Predictions of a model fitted to DFT for materials that may not exist.

Task: estimate the ML-HSE06 with spin-orbit coupling result for BiFrTe2 (R-3m, no. 166).
Answer: estimated bandgap energy 0.96 eV

Task: estimate the ML-r2SCAN meta-GGA result for the (012) TaNiC2 surface (Pnma, no. 62).
Answer: electron work function 4.41 eV